Estimates for ideal, clean interfaces

1. tetragonal WB(001)/cubic ScSe(100) junction: ML-predicted r²SCAN+rVV10 work of separation 2.13 J m⁻²
2. R3m NiS(10-11) on I4/m Ti5Te4(110): ML-predicted r²SCAN+rVV10 work of separation 0.95 J m⁻²
3. Pm-3n V3Ge(110) on F-43m LiZnP(110): ML-predicted r²SCAN+rVV10 (remark: this method failed a lab check: work of separation) work of separation 2.74 J m⁻²
4. Cu(001)/Ca-terminated CaSnO₃(010) (orthorhombic perovskite type) interface: ML-predicted r²SCAN+rVV10 (remark: this method failed a lab check: a work of adhesion's change between two substrates) work of separation 1.11 J m⁻²